Estimated by a model fitted to DFT

Crystal	Symmetry	System	Method	Remark	Result
4H-SiC	P63mc	vacancy of Si next to interstitial Cu	ML-HSE	shallow levels aren't counted	transition level above valence band (-2/-3) 2.92 eV
beta-Si3N4	P63/m	Ge on Si's site next to Na on Si's site	ML-estimated HSE	-	binding energy (positive if they attract) (Ge_Si(0) + Na_Si(-3) → Ge_Si–Na_Si(-3)) -0.04 eV
HfO2	P21/c	Cd migration by the interstitial mechanism, monoclinic, charge +1	ML-r²SCAN	-	migration barrier 2.41 eV
monoclinic ZrO2	P2_1/c, No. 14	Zn_Zr-Mo_Zr	estimated HSE	-	binding energy (positive if they attract) (Mo_Zr(+2) + Zn_Zr(-2) → Mo_Zr–Zn_Zr(0)) 1.15 eV
GaN	-	Mn_Ga-Fe_Ga	ML-estimated HSE	shallow levels aren't counted	transition level above valence band (+1/0) 0.92 eV
Si	-	pair made of interstitial vanadium and a substitutional phosphorus atom	ML-estimated HSE	shallow levels aren't counted	transition level above valence band (+1/0) 0.82 eV
Ge	-	Cu_i-Si_Ge	ML-predicted HSE	-	binding energy (positive if they attract) (Si_Ge(0) + Cu_i(+1) → Si_Ge–Cu_i(+1)) 0.04 eV
bixbyite In2O3	Ia-3, No. 206	N_i-Zr_In	ML-estimated HSE	-	binding energy (positive if they attract) (Zr_In(+1) + N_i(0) → Zr_In–N_i(+1)) 0.41 eV